| Compound | Space group | Method | Effective mass of holes [m₀] |
|---|---|---|---|
| Fe3SbO3F5 | P-62c, #190 | ML-r2SCAN+U | 24.9 |
| MgBe6C2N2 | I212121 | ML-r²SCAN | 0.78 |
| Cs9Na4Sn2Br3Cl14 | Fmm2, #42 | ML-r2SCAN+rVV10 | 1.92 |
| Ce3PuO8 | R-3m, #166 | ML-r²SCAN | 4.1 |
| Lu12Zr11PO41N | Cm, #8 | ML-r²SCAN | 10.6 |
| ZnNiCr4O8 | Cm, #8 | ML-r2SCAN+U | 7.4 |
| PdTa2O7 | Pnma, #62 | ML-r2SCAN+rVV10 | 3.16 |
| KBa10Zn4Ag2P9 | P-3m1, #164 | ML-r²SCAN | 0.68 |
| KRbWF7 | C2/c | ML-r2SCAN+U | 28.4 |
| GaNbO4 | C2/m, #12 | ML-r2SCAN+U | 4.3 |
| ordered Sr0.25Ca0.75Mn2P2 | P-6, #174 | ML-r²SCAN | 2.61 |
| LiNb3Fe2Co2O12 | Amm2 | ML-r2SCAN+U | 25.1 |
| MgV4O4(PO4)4 | P-1, #2 | ML-r2SCAN+U | 9.6 |
| Cd4Cu2Ag3As3Se8S4 | Pmn21 | ML-r2SCAN+rVV10 | 1.07 |
| Ca2ZnTeO6 | P2_1/c, #14 | ML-r²SCAN | 2.41 |
| Sc17OsMo3O36 | P1, #1 | ML-r²SCAN | 22.0 |